Neither calculated nor measured, every value below is a machine-learned model's estimate of what the named method would find. Some random noise has been added.

Checked the ML-r2SCAN interfacial segregation energy for the amorphous Y2Zr2O7/Si3Ge(001) interface with the Hf interstitial (remark: an idealized interface; a learned potential made the glass) and got about -2.8 eV.
Estimated binding energy for a pair of adjacent defects in GaSb comprising an extra Nb atom between lattice sites and an extra W atom between lattice sites (remark: all defects neutral) (ML-HSE06): about 1.5 eV.
Within ML-HSE06, the defect-defect binding energy for an interstitial Cr atom directly beside a substitutional Mg atom in germanium (remark: all defects neutral) comes to 2.2 eV.
The ML-HSE06 functional places the attachment energy (one extra neutral interstitial joining a neutral cluster, positive if bound) for the defect in germanium made by adding a single Nb interstitial to a vacancy with three Te on neighbouring lattice sites at 1.4 eV.
The ML-HSE06 prediction for the association energy (energy released on pairing, with all species neutral) of P on the As sublattice paired with S at a site normally held by As at nearest-neighbour distance in AlAs (F-43m) is 0.4 eV.
We consider an overlayer of Au(111) on TiO2-ended cubic perovskite-type SrTiO3(001) with an amount of H equivalent to 0.58 ML at the buried interface (remark: not checked against measurements), for which the ML-r2SCAN relaxed work of separation (cost per unit area of detaching the film, with the impurity on the more favourable face) is 0.3 J/m².
For the relaxed interfacial work of separation for the TiAl(101)/ZrO2-ended BaZrO3(001) (cubic perovskite structure) interface with Mg at 6.8 atoms per nm² (remark: this method failed a lab check: a work of adhesion's change between two substrates), the ML-r2SCAN+rVV10 value is 1.2 J/m2.
According to ML-r2SCAN, the segregation energy (dopant energy at the best interface site minus that inside the semiconductor) for substitutional In at the interface that Si(001) forms with NbRh3 (relaxed from COD 1539040) (remark: an idealized interface) equals about -1.9 eV.
Density functional theory with ML-r2SCAN puts the segregation energy (energy change on moving the dopant from inside the semiconductor to its most stable interface site) for a single vanadium interstitial sitting between the Nb3Ge film and the Si(001) surface (remark: an idealized interface) at -1.83 eV.
Modelling the Na(110)-on-rhombohedral perovskite-type LaAlO3(11-20) interface carrying 1.4e15 Cl atoms per square centimetre (remark: not checked against measurements) with ML-r2SCAN, one finds that the work of separation is 0.7 J/m2.
In ML-HSE06, the interstitial trapping energy associated with the complex formed when interstitial Na joins a vacancy decorated with three P on adjacent substitutional sites in Si (remark: all defects neutral) is 3.1 eV.
With the ML-HSE06 functional, the defect binding energy (pair and separate parts all uncharged, positive means bound) for a single H atom replacing O and one Ni atom in an interstitial position side by side in bixbyite Sc2O3 works out to about 3.1 eV.
Note that the ML-HSE06 total cluster binding energy for a cluster of one As and one Se substituted next to a vacancy in silicon (remark: all defects neutral) is 4.65 eV.
At the ML-r2SCAN level, the interfacial segregation energy for the H interstitial at the plane of contact between Ca and Ge(001) (remark: an idealized interface) is -0.93 eV.
Note on the In_Si substitutional defect directly beside vanadium at an interstitial site in 3C-SiC: pair stabilization energy (energy saved by combining two neutral defects into a neutral complex) with ML-HSE06 is about 2.77 eV.
Entry for the H interstitial located at the Ge(111)/Rh2Ge (Co2Si type) boundary (remark: an idealized interface): ML-r2SCAN segregation energy (dopant energy at the best interface site minus that inside the semiconductor) = -1.4 eV.
The table lists the ML-r2SCAN relaxed adhesion energy (work per area to split the interface, minimized over which surface keeps the impurity) for rhombohedral perovskite-type LaAlO3(10-14) covered first with 0.25 ML of C and then with Rh(111) (remark: not checked against measurements) as 1.1 J/m².
